Estimates, from a fitted model

For each compound: ML-estimated band gap [electron volts]; ML-estimated thermal conductivity [W/m·K]; ML-estimated Debye temperature [K]; ML-estimated polycrystalline bulk modulus [gigapascals]
As₂S₆Sn 2.1 2.24 209 18.9
Ag₂Ni₃S₈Sn₂ 0.9 0.87 249 69
Ni0.9Mg0.1O 3.9 13.8 617 190
CsO₂Pr 4.0 1.68 271 72
Li2ZnSiSe4 (space group Pc) 3.1 2.38 261 42.8
BeP₂Si 2.0 65 657 105
TmCu₂.₅₅Tl₀.₄₅Te₃ 0.62 0.80 183 44.7
Ba3Gd2(VS4)4 1.7 0.91 235 35.8